Estimated by a model fitted to DFT

Calculations on P63/mmc Tl(10-10) on I4/mcm CuAl2(101) with ML-estimated r2SCAN+rVV10 yield a separation work of 1.22 J m⁻².
With ML-estimated r2SCAN+rVV10, we obtain for a Ta5N6(0001) (P63/mcm)/TlBiTe2(0001) (R-3m) junction (remark: this method failed a lab check: work of separation) a separation work of 1.43 J m⁻².